Machine-learning estimates, not calculations

[ML-HSE06] hafnon, HfSiO4, Al_Hf substitution paired with a vacant Si site (remark: shallow levels aren't counted): ε(-1/-2) referenced to the valence band edge = 2.61 eV
[estimated HSE06] monoclinic ZrO2 [P21/c], Si substituting for Zr and As on the O sublattice on neighbouring sites (remark: shallow levels aren't counted): ε(+7/+5) above the valence band maximum = 0.77 eV
[ML-HSE06] c-In2O3, nearest-neighbor pair of a K_i interstitial and C replacing an O atom (remark: shallow levels aren't counted): +1/0 ionization level above the VBM = 2.55 eV
[ML-estimated HSE06] zinc-blende GaAs [F-43m], nearest-neighbor pair of a Ti_Ga substitution and Be on the Ga site: pair binding energy for a Fermi level at the conduction band's bottom = 0.02 eV
[ML-r2SCAN] α-Al2O3, Ge interstitial in charge state +2: activation energy for migration = 2.51 eV
[ML-predicted HSE06] 3C-SiC, P_C-Sb_Si complex: complex binding energy, P_C(+1) + Sb_Si(+1) → P_C–Sb_Si(+2) = -0.75 eV
[ML-estimated HSE06] wurtzite AlN [P63mc], substitutional In on the Al site and K substituting for Al on neighbouring sites: equilibrium binding energy at mid-gap = -0.09 eV
[ML-predicted HSE06] α-quartz SiO2, nearest-neighbour configuration of substitutional Ga on the Si site and H at an interstitial site: energy released by the reaction Ga_Si(-1) + H_i(+1) → Ga_Si–H_i(0) = 1.81 eV